These notes report only estimates from a machine-learned model of what the named methods would give, not calculations or measurements. Some random noise has been added.

Note that the ML-HSE06 interstitial-to-cluster binding energy for a single Fe interstitial held at a dopant-vacancy complex of composition Mg2V in Ge (Fd-3m) (remark: all defects neutral) is 2.0 eV.
The value we adopt for the ML-HSE06 interstitial trapping energy (energy before capture minus energy after, neutral charge states throughout) of the complex formed when a single Ti interstitial joins a dopant-vacancy complex of composition NV in Ge is 4.5 eV.
The value we adopt for the ML-HSE06 pair binding energy of one H atom in place of a host Ge atom directly beside the Na-on-Si substitution in SiGe, ordered as zinc blende (the real alloy is random) (remark: all defects neutral) is 2.50 eV.
For the neutral binding energy (referenced to the two isolated neutral defects, positive if pairing is favoured) for C on a host lattice site with Pt at an interstitial site as its nearest neighbour in Ge (Fd-3m), the ML-HSE06 value is 0.7 eV.
In the case of the dopant-decorated vacancy C2V in Ge with interstitial Ru attached (remark: all defects neutral), the incremental interstitial binding energy from ML-HSE06 is 4.1 eV.
